Surrogate-model predictions

Task: estimate the ML-estimated r2SCAN+rVV10 result for ThIr5(10-10) (P6/mmm) deposited on CuGaSe2(110) (I-42d) (remark: this method failed a lab check: work of separation).
Answer: work of separation 2.44 J/m²

Task: estimate the ML-estimated r2SCAN+rVV10 result for NbAs(001) (I4_1md) deposited on Sr3BiN(100) (Pm-3m) (remark: this method failed a lab check: work of separation).
Answer: work of separation 1.72 J/m²

Q: What does ML-estimated r2SCAN+rVV10 give for Mo2N(100) (I4_1/amd) deposited on Sn(110) (I4_1/amd)?
A: The work of separation is 2.07 J/m².

Q: What does ML-estimated r2SCAN+rVV10 give for I4/mcm Nb5Ge3(211) on Fm-3m SrO(100) (remark: this method failed a lab check: work of separation)?
A: The work of separation is 1.19 J/m².

Task: estimate the ML-estimated r2SCAN+rVV10 result for CoGe(110) (C2/m) deposited on InN(0001)A (P6_3mc) (remark: this method failed a lab check: work of separation).
Answer: work of separation 2.63 J/m²

Q: What does ML-estimated r2SCAN+rVV10 give for Ga(010) on Ti-ended Ti2AlC(0001) (211 MAX structure) (remark: this method has passed no lab check, and failed one on pairs that react)?
A: The work of separation is 3.79 J/m².

Task: estimate the ML-estimated r2SCAN+rVV10 result for P63/mmc AuSn(10-11) on P-62m Pd2Si(0001).
Answer: work of separation 2.08 J/m²

Q: What does ML-estimated r2SCAN+rVV10 give for P63/mmc Ti3SiC2(10-12) on P4/nmm CuMnAs(100)?
A: The work of separation is 2.45 J/m².

Task: estimate the ML-estimated r2SCAN+rVV10 result for TiRu(100) (Pm-3m) deposited on Hf2Ge(101) (I4/mcm).
Answer: work of separation 4.21 J/m²

Q: What does ML-estimated r2SCAN+rVV10 give for CoSn2(100) (I4/mcm) deposited on ScRh3(111) (Pm-3m)?
A: The work of separation is 2.67 J/m².

Task: estimate the ML-estimated r2SCAN+rVV10 result for Ti3AlC2(0001) (P6_3/mmc) deposited on CaAl4O7(11-1) (C2/c) (remark: this method failed a lab check: work of separation).
Answer: work of separation 2.82 J/m²

Q: What does ML-estimated r2SCAN+rVV10 give for P63/mmc Cr2AlC(10-10) on P4/nmm BaZrN2(001) (remark: this method failed a lab check: work of separation)?
A: The work of separation is 1.15 J/m².

Task: estimate the ML-estimated r2SCAN+rVV10 result for MgAu(110) (Pm-3m) deposited on LaPb3(110) (Pm-3m).
Answer: work of separation 1.33 J/m²

Task: estimate the ML-estimated r2SCAN+rVV10 result for Ta2N(10-10) (P-31m) deposited on GeSe(100) (Pnma) (remark: this method failed a lab check: work of separation).
Answer: work of separation 2.32 J/m²

Task: estimate the ML-estimated r2SCAN+rVV10 result for a Nb(110)/Sr-terminated SrZrO3(101) (orthorhombic perovskite type) stack (remark: this method failed a lab check: a work of adhesion's change between two substrates).
Answer: work of separation 1.22 J/m²

Q: What does ML-estimated r2SCAN+rVV10 give for P21/m ZrTe3(10-1) on Fm-3m LuS(100)?
A: The work of separation is 1.55 J/m².

Q: What does ML-estimated r2SCAN+rVV10 give for Cu3Sn(100) (Pmmn) deposited on Ca(110) (Fm-3m)?
A: The work of separation is 1.95 J/m².

Task: estimate the ML-estimated r2SCAN+rVV10 result for P63mc ZnO(11-20) on P21/m ZrSe3(001).
Answer: work of separation 0.42 J/m²

Task: estimate the ML-estimated r2SCAN+rVV10 result for Ca(001) on LaScO3(010) (orthorhombic perovskite structure) (remark: this method failed a lab check: a work of adhesion's change between two substrates).
Answer: work of separation 1.72 J/m²

Q: What does ML-estimated r2SCAN+rVV10 give for Fm-3m Rh(110) on P4/mbm YB4(110)?
A: The work of separation is 4.69 J/m².

Task: estimate the ML-estimated r2SCAN+rVV10 result for MoO3(100) (Pnma) deposited on SrNb6O16(010) (Amm2).
Answer: work of separation 0.47 J/m²

Q: What does ML-estimated r2SCAN+rVV10 give for ScAl3(100) (Pm-3m) deposited on InP(110) (F-43m) (remark: this method failed a lab check: work of separation)?
A: The work of separation is 1.38 J/m².

Q: What does ML-estimated r2SCAN+rVV10 give for YPd3(111) (Pm-3m) deposited on TiGe2(010) (Fddd)?
A: The work of separation is 2.68 J/m².

Q: What does ML-estimated r2SCAN+rVV10 give for Pm-3m Ti3AlN(111) on I-42d SiO2(101) (remark: this method failed a lab check: work of separation)?
A: The work of separation is 2.73 J/m².

Task: estimate the ML-estimated r2SCAN+rVV10 result for I4/m Ti5Se4(110) on P63/mmc Sr(10-10).
Answer: work of separation 1.23 J/m²

Task: estimate the ML-estimated r2SCAN+rVV10 result for Pm-3n Nb3Au(110) on Fm-3m CdF2(110) (remark: this method failed a lab check: work of separation).
Answer: work of separation 2.4 J/m²

Task: estimate the ML-estimated r2SCAN+rVV10 result for Ca2AsI(10-14) (R-3m) deposited on B6As(10-11) (R-3m).
Answer: work of separation 1.11 J/m²

Q: What does ML-estimated r2SCAN+rVV10 give for Im-3m Fe(110) on Ibam Ti6Ge5(010)?
A: The work of separation is 3.88 J/m².

Task: estimate the ML-estimated r2SCAN+rVV10 result for Pm-3m ThRh3(110) on Pm-3m K3AuO(110) (remark: this method failed a lab check: work of separation).
Answer: work of separation 1.62 J/m²

Q: What does ML-estimated r2SCAN+rVV10 give for CaSb2O6(10-12) (P-31m) deposited on TlCl(100) (Pm-3m)?
A: The work of separation is 0.49 J/m².

Q: What does ML-estimated r2SCAN+rVV10 give for VTc(110) (Pm-3m) deposited on MoO2(100) (P2_1/c)?
A: The work of separation is 2.76 J/m².

Q: What does ML-estimated r2SCAN+rVV10 give for TiRe(110) (Pm-3m) deposited on TaB2(10-11) (P6/mmm)?
A: The work of separation is 4.95 J/m².